Machine-learning estimates, not calculations

polar orthorhombic HfO2 (Pca21), Lu on the Hf sublattice with the Fe_Hf substitutional defect as its nearest neighbour by ML-estimated HSE06 (remark: shallow levels aren't counted) -> +1/0 transition level relative to the CBM (downward) 5.45 eV